Within ML-DFT-r2SCAN, Ba3HfSe5 [P2, No. 3] is found to have a r2SCAN electronic dielectric constant of 6.17.

Ag2ZnSiTe4 [I-4, No. 82] was studied in ML-r²SCAN+rVV10, where its hole eff. mass equals 0.49 m₀.

Within ML-r²SCAN and HSE06, Ag2Zn2Mo3O12 [R3m, No. 160] is found to have an ε_s of 9.2.

O vacancy in Ba4InO(BO3)3 [Cm] was studied in ML-r²SCAN with HSE06 band edges (remark: further charges may be stable), where its E(0/−) - E_VBM equals 4.61 eV.

Within ML-r²SCAN+rVV10 with HSE06 band edges, the CdF2(110) [Fm-3m]/BaCu2Se2(100) [Pnma] heterojunction is found to have a valence band offset E_v(film) − E_v(substrate) of -4.49 eV.

Within ML-r²SCAN+rVV10, double-layer NbReTe4 (remark: this method failed a lab check) is found to have a reversible work of separation per unit interface area of 0.347 J m⁻².

Within ML-r²SCAN+rVV10, amorphous Sn23Se77 (remark: a learned potential made the glass) is found to have a formation energy E_f of -0.16 eV per atom.

a Hg0.125Zn0.875S0.5625Te0.4375/In0.625Al0.375As0.8125P0.1875 heterostructure, coherently strained to (001)-oriented InP was studied in ML-HSE06 + spin-orbit coupling (remark: this method failed a lab check), where its valence band offset E_v(first layer) − E_v(second layer) equals -0.13 eV.

Within ML-r²SCAN with HSE06 band edges, C on Bi's site in Bi2(SeO3)3 [P21/c] (in the growth that favours it most) (remark: further charges may be stable) is found to have a formation energy (E_F = E_g/2) of 2.44 eV.

Within ML-DFT-HSE06, the (20-21) surface of Rb3Ta5O14 [P-62m] (from the bulk band edges) is found to have an ionization potential of 7.26 eV.

Within ML-DFT-HSE06, a H interstitial in Ta2Pd3Se8 [Pbam, No. 55] (remark: further charges may be stable) is found to have an E(+/0) - E_VBM of 0.96 eV.

Within ML-r²SCAN+rVV10, C5H6AgNO3 [P21, No. 4] is found to have an average electron effective mass of 3.4 m₀.

The (20-1) surface of Cs2SiSe3 [C2/m] was studied in ML-r²SCAN+rVV10, where its surface energy equals 0.22 J m⁻².

Within ML-DFT-HSE06, TiP4O12 [C2/c] is found to have an optical dielectric constant of 2.85.

The (0 0 1) surface plane of ZrV35Ga3Ni28 [P-1, No. 2] was studied in ML-r²SCAN+rVV10, where its surface energy equals 2.53 J m⁻².

Within ML-DFT-r2SCAN, K2NbP6O15 [P-1, No. 2] is found to have an average electron effective mass of 20.7 m₀.

Cr14MoIr [P4/mmm, No. 123] was studied in ML-DFT-r2SCAN, where its plasma frequency equals 2.64 eV.

single-layer BiOBr supported on CoSi2(110) was studied in ML-r²SCAN+rVV10, where its unrelaxed interfacial cleavage energy equals 0.29 J m⁻².

Ga in Cu at 500 K was studied in ML-DFT-r2SCAN, where its segregation free energy at grain boundaries (ΔF_seg) equals -0.23 eV.

a SiGe (12.5% Ge)/Ge heterostructure, coherently strained to (001)-oriented Si0.75Ge0.25 was studied in ML-HSE06 + spin-orbit coupling (remark: this method failed a lab check), where its conduction band offset E_c(second layer) − E_c(first layer) equals 0.45 eV.

Ba2Pt3O8 [R-3m, No. 166] was studied in ML-DFT-r2SCAN, where its average electron effective mass equals 2.42 m₀.

Within ML-DFT-HSE06, a-SiLaON (32.9 at.% Si, 2.1 at.% La, 57.2 at.% O and 7.8 at.% N) (remark: a learned potential made the glass) is found to have an estimated band gap E_g including band-tail states of 4.91 eV.

Within ML-DD-RSH-CAM, a Sb dopant on a Si site in Cu2SiSeS2 [Imm2, No. 44] (remark: further charges may be stable) is found to have an E(+/0) - E_VBM of 0.76 eV.

C9H11N3S2 [R3m, No. 160] was studied in ML-r²SCAN+rVV10, where its average electron effective mass equals 4.5 m₀.